Machine-learning estimates, not calculations

surrogate HSE06 run on 2H-MoS2 [P63/mmc], interstitial Cu next to interstitial Ni finished: binding energy (positive if they attract) (Cu_i(0) + Ni_i(0) → Cu_i–Ni_i(0)) = 0.3 eV
ML-predicted HSE06 run on HfZrO4 [Pc], Si on Hf's site next to Sr on Zr's site, an ordered alloy (remark: shallow levels aren't counted) finished: transition level below conduction band (0/-2) = 3.99 eV
surrogate HSE06 run on zinc-blende InP, Ga_P–Ag_In pair finished: binding energy (positive if they attract) (Ag_In(-1) + Ga_P(+1) → Ag_In–Ga_P(0)) = 1.52 eV
surrogate HSE06 run on theta-Al₂O₃, Nb_Al–La_Al pair (remark: shallow levels aren't counted) finished: transition level above valence band (+1/0) = 4.3 eV
ML-HSE06 run on wurtzite ZnO [P63mc], P on Zn's site next to interstitial Cr (remark: shallow levels aren't counted) finished: transition level above valence band (+4/+3) = 0.78 eV
surrogate HSE06 run on zinc-blende GaAs [#216], v_Ga–Al_Ga pair (remark: shallow levels aren't counted) finished: transition level above valence band (0/-1) = 0.24 eV
ML-predicted HSE06 run on Ga2O3 [C2/m], In migration by the interstitial mechanism, β-phase, charge +1 finished: migration barrier = 0.88 eV
ML-HSE06 run on bixbyite In₂O₃, v_O–Li_In pair (remark: shallow levels aren't counted) finished: transition level below conduction band (+2/+1) = 2.23 eV